# A fitted model's guesses for possibly hypothetical materials

ML-r²SCAN run on Co2O6Ra3 (I4/mmm) finished: predicted band gap = 0.12 eV
ML-r²SCAN run on Al3MgRh4 (P4/mmm) finished: predicted band gap = 0.00 eV
ML-r²SCAN+rVV10 run on Pb4Sc2Se14Sn (P-1) finished: predicted band gap = 0.56 eV
ML-r²SCAN run on BiHf3Pt3 (R-3m) finished: predicted band gap = 0.00 eV
ML-r²SCAN+rVV10 run on Ba6Cl3PSb2 (C2/m) finished: predicted band gap = 1.11 eV
ML-r²SCAN run on Co3Fe4Mg6Ni9 (Fm-3m) finished: predicted band gap = 0.00 eV
ML-r²SCAN run on Hf2AlP3 (P63/mmc) finished: predicted band gap = 0.00 eV
ML-r²SCAN+U run on Cs3Cu5O4 (C2/m) finished: predicted band gap = 1.87 eV